Surrogate-model predictions

- bixbyite In2O3, Fe interstitial adjacent to substitutional Ga on the In site: estimated HSE06 (remark: shallow levels aren't counted) position of the +3/+2 level above the VBM 0.91 eV
- rutile SnO2 in P42/mnm, Sb on Sn's site next to interstitial Fe: ML-predicted HSE06 stabilization energy of the pair in Sb_Sn(+1) + Fe_i(+3) → Sb_Sn–Fe_i(+4) -1.29 eV
- wurtzite AlN in P63mc, P_Al-V_N complex: ML-HSE06 (remark: shallow levels aren't counted) E(-1/-2) − E_VBM 4.77 eV
- wurtzite GaN, Y atom occupying a Ga site next to an O interstitial: ML-predicted HSE06 binding energy (positive if they attract) (Y_Ga(0) + O_i(0) → Y_Ga–O_i(0)) 0.54 eV
- hexagonal La2O3 in P-3m1, nearest-neighbor pair of a P atom occupying a La site and a Ge atom occupying a La site: surrogate HSE06 binding energy associated with Ge_La(-3) + P_La(-2) → Ge_La–P_La(-5) 0.47 eV
- zinc-blende InP, Cu_In–V_In complex in the -5 charge state: ML-predicted HSE06 kinetic barrier to long-range diffusion 1.89 eV
- HfO2 in Pca21, I on O's site next to interstitial vanadium (V, which isn't a vacancy): ML-estimated HSE06 pairing energy (I_O• + vanadiumᵢ••• → (I_O–vanadiumᵢ)••••, positive = bound) -0.27 eV
- beta-Si3N4, Sn at a Si site beside Ca at a Si site: surrogate HSE06 defect-pair binding energy for Ca_Si(+1) + Sn_Si(0) → Ca_Si–Sn_Si(+1) 0.29 eV
- diamond cubic Si, niobium on the silicon site paired with a Zn_Si substitution: surrogate HSE06 binding energy evaluated at the conduction band's bottom 1.29 eV
- InGaZnO4 in P2/m, single Na atom replacing Ga adjacent to substitutional Mg on the In site, an ordered alloy: ML-HSE06 (remark: shallow levels aren't counted) ε(+1/0) above the valence band maximum 0.26 eV
- α-quartz SiO2 in P3221, extra, interstitial Na atom beside Mg at a Si site: surrogate HSE06 binding energy in the neutral charge state 6.93 eV
- tetragonal GeO2, first-neighbour pair formed by the Al-on-Ge substitution and the Ti_Ge substitutional defect: ML-HSE06 binding energy of the neutral pair 0.07 eV
- Si2N2O in Cmc21, W on the Si site beside C at a Si site: ML-predicted HSE06 (remark: shallow levels aren't counted) ε(+2/+1) − E_V 2.15 eV
- SiGe, ordered as zinc blende (the real alloy is random), 1NN complex of the Fe interstitial with a single Pt atom replacing Si: ML-HSE06 defect-pair binding energy for Pt_Si(0) + Fe_i(+1) → Pt_Si–Fe_i(+1) 0.49 eV
- bixbyite Sc2O3, 1NN complex of Zn occupying one Sc site with one Fe atom in place of a host Sc atom: surrogate HSE06 charge-neutral pair binding energy 0.59 eV
- β-Ga2O3, nearest-neighbor pair of an extra, interstitial Fe atom and Sn on the Ga site: estimated HSE06 stabilization energy of the pair in Sn_Ga(+1) + Fe_i(+1) → Sn_Ga–Fe_i(+2) -0.54 eV
- diamond, Pd on the C sublattice directly beside one Te atom in place of a host C atom: surrogate HSE06 binding energy of the complex formed via Pd_C(-1) + Te_C(+1) → Pd_C–Te_C(0) 4.81 eV
- tetragonal SrTiO3, boron on the strontium site next to a fluorine atom at an interstitial site: ML-HSE06 (remark: shallow levels aren't counted) ε(+2/+1) above the valence band maximum 0.5 eV
- alpha-SnO in P4/nmm, vacancy on the O sublattice in the first coordination shell of Zr on the Sn sublattice: ML-HSE06 (remark: shallow levels aren't counted) transition level above valence band (+2/0) 0.31 eV
- wurtzite BeO, Se on interstitial sites, q = -2: surrogate r2SCAN migration energy 2.28 eV
- zinc-blende ZnS, Sc substituting Zn and migrating via a Zn vacancy in the -1 charge state: ML-predicted r2SCAN diffusion barrier 1.44 eV
- rhombohedral LaAlO3 in R-3c, Li on Al's site next to W on Al's site: ML-estimated HSE06 (remark: shallow levels aren't counted) ε(+1/0) above the valence band maximum 3.21 eV
- zinc-blende GaP, substitutional Se on the P site paired with the Mn-on-Ga substitution at nearest-neighbour distance: estimated HSE06 binding energy (positive if they attract) (Mn_Ga(-1) + Se_P(+1) → Mn_Ga–Se_P(0)) 0.72 eV
- MgO in Fm-3m, complex of a Be_Mg substitution and Sc substituting for Mg: estimated HSE06 binding energy (positive if they attract) (between neutral defects) 0.66 eV